(BaO)0.505(SiO2)0.209(Al2O3)0.099(ZrO2)0.187 glass by ML-DFT (r2SCAN) (remark: a learned potential made the glass) -> ε(0) 13
rhombohedral Pt3Te4(0001)/cubic FeCo(110) by ML-r2SCAN+rVV10 (remark: this method failed a lab check) -> work of separation per unit area 1.9 J/m2